{"compound": "YBiO₃", "space_group": "R3c", "method": "ML-r²SCAN", "static dielectric constant κ": 23.2}
{"compound": "YSi₂ (yttrium disilicide)", "space_group": "Fddd", "system": "(111) slab", "method": "ML-RPBE", "RPBE-calculated carbon adsorption energy ΔE_C* [eV]": 2.78}
{"compound": "interface of GaAsSb (Sb content 62.5%) with Al₀.₁₂₅Ga₀.₈₇₅As₀.₁₈₇₅Sb₀.₈₁₂₅ (substrate: GaAs(001))", "method": "ML-HSE06 + spin-orbit coupling", "remark": "this method failed a lab check", "conduction band step from GaAs₀.₃₇₅Sb₀.₆₂₅ to Al₀.₁₂₅Ga₀.₈₇₅As₀.₁₈₇₅Sb₀.₈₁₂₅ [eV]": 0.02}
{"compound": "LiGaW₂O₈", "space_group": "P2/c", "system": "N-for-O substitution, in the growth that favours it most", "method": "ML-r²SCAN with HSE06 band edges", "remark": "further charges may be stable", "formation energy ΔEf with the Fermi level at the center of the bandgap [eV]": 2.71}
{"compound": "KHCO₃ (potassium acid carbonate)", "space_group": "P2₁/c", "method": "ML-HSE06", "predicted VBM–CBM gap [eV]": 6.93}
{"compound": "Ru alloyed with Mo (T = 550 K)", "method": "ML-r²SCAN", "free energy change per solute atom on segregation from the bulk to grain boundaries [eV]": -0.16}
{"compound": "Ca2Sn2S5", "space_group": "Cmc21", "method": "ML-r²SCAN+rVV10", "predicted VBM–CBM gap [eV]": 1.23}
{"compound": "CsPrTe2", "space_group": "Fd-3m", "system": "Mg on Pr's site", "method": "ML-r²SCAN+rVV10 with HSE06 band edges", "remark": "further charges may be stable; 4f levels left out", "(0/−1) level relative to the valence band maximum [eV]": 0.34}
{"compound": "In0.6875Al0.3125As/In0.5625Ga0.4375P0.5625Sb0.4375 on GaAs(001)", "method": "ML-HSE06 + spin-orbit coupling", "remark": "this method failed a lab check", "conduction band step from In₀.₆₈₇₅Al₀.₃₁₂₅As to In₀.₅₆₂₅Ga₀.₄₃₇₅P₀.₅₆₂₅Sb₀.₄₃₇₅ [eV]": 0.20}
{"compound": "interface of InGaP (In content 81.25%) with Ge (substrate: Al₀.₅Ga₀.₅As(001))", "method": "ML-HSE06 + spin-orbit coupling", "remark": "this method failed a lab check", "valence band step from Ge to In₀.₈₁₂₅Ga₀.₁₈₇₅P [eV]": -0.87}
{"compound": "WGe2 on InGaP2(110)", "method": "ML-r²SCAN with HSE06 band edges", "remark": "this method failed a lab check", "n-type barrier height [eV]": 0.82}
{"compound": "Ag4S3", "space_group": "R-3m", "method": "ML-r²SCAN+D4", "formation energy [eV/atom]": -0.02}